Estimates for ideal, clean interfaces

| compound | method | remark | work of separation [J/m²] |
|---|---|---|---|
| hexagonal Mg(0001)/cubic Nb3Pt(111) | ML-r2SCAN+rVV10 | - | 2.5 |
| I41md TaP(103) on Fm-3m Ir2P(111) | ML-r2SCAN+rVV10 | - | 3.2 |
| W(111) (Im-3m)/hexagonal BeO(10-10) | ML-r2SCAN+rVV10 | this method failed a lab check: work of separation | 1.2 |
| cubic HoAs(100)/tetragonal TbPO4(110) | ML-r2SCAN+rVV10 | this method failed a lab check: work of separation | 0.9 |